# Output of a DFT surrogate for known or invented materials

## Y2O2S in P-3m1, #164
ML-r²SCAN shifted to the HSE06 gap results
constringence: 29.9

## N6H12Ga4O18P6 in P-1, #2
ML-r²SCAN+rVV10 shifted to the HSE06 gap results
constringence: 74

## Sr4Co4Br3ClO8 in Cmcm
ML-r²SCAN+U shifted to the HSE06 gap results
constringence: 12.7

## barium tantalum oxide Ba4Ta6O19 in I23, #197
ML-r²SCAN shifted to the HSE06 gap results
constringence: 29.5

## Na4Al3Si3O12I in P-43n, #218
ML-r²SCAN shifted to the HSE06 gap results
constringence: 49.9

## sodium lead manganese fluoride Na2PbMnF6 in Fm-3m, #225
ML-r²SCAN shifted to the HSE06 gap results
constringence: 40.5

## barium chromium protactinium oxide Ba2CrPaO6 in Fm-3m, #225
ML-r²SCAN+U shifted to the HSE06 gap results
constringence: 37.4

## sodium niobium oxide NaNbO3 in P6_3/mmc, #194
ML-r²SCAN shifted to the HSE06 gap results
constringence: 19.2